Machine-learning estimates, not calculations

When P6₃/mmc Cd(0001) deposited on P3̄1m Li₂ZrF₆(202̄1) is calculated with ML-r²SCAN+rVV10 (remark: this method failed a lab check: work of separation), the work of separation is 0.19 J/m². We ran ML-r²SCAN+rVV10 on Fm3̄m Pt(100) deposited on F4̄3m GaAs(111)B (remark: this method failed a lab check: work of separation) and found that its work of separation is 3.12 J/m². When P6/mmm SrPd₅(101̄0) deposited on R3̄m Pt₂Te₃(0001) is calculated with ML-r²SCAN+rVV10, the work of separation is 1.76 J/m². We ran ML-r²SCAN+rVV10 on P3̄m1 Sc₂C(011̄1) deposited on Pm3̄m TmAu(100) and found that its work of separation is 2.52 J/m². We ran ML-r²SCAN+rVV10 on P4/mmm NbIr(101) deposited on Fm3̄m PbF₂(111) (remark: this method failed a lab check: work of separation) and found that its work of separation is 1.4 J/m². When P3121 AlPO4(0001) on R-3m KPrO2(0001) is calculated with ML-r²SCAN+rVV10, the work of separation is 1.19 J/m². When P6̄m2 NbN(101̄2) deposited on I4/mmm XeF₂(101) is calculated with ML-r²SCAN+rVV10 (remark: this method failed a lab check: work of separation), the work of separation is 4.6 J/m². We ran ML-r²SCAN+rVV10 on Fm-3m NiSi2(110) on Pm-3m CoAl(110) and found that its work of separation is 4.35 J/m². We ran ML-r²SCAN+rVV10 on Ca(001) on Ni2B(101) (CuAl2 structure) (remark: this method has passed no lab check, and failed one on pairs that react) and found that its work of separation is 2.81 J/m². We ran ML-r²SCAN+rVV10 on Fd-3m ZnGa2O4(111) on Pna21 ZnCl2(110) and found that its work of separation is 1.46 J/m². We ran ML-r²SCAN+rVV10 on the TiAl-ended Ti₃AlN(001)/Pd(111) interface (remark: this method has passed no lab check, and failed one on pairs that react) and found that its work of separation is 4.57 J/m². We ran ML-r²SCAN+rVV10 on Im3̄m V(111) deposited on Pnma LaGaO₃(110) (remark: this method failed a lab check: work of separation) and found that its work of separation is 2.51 J/m².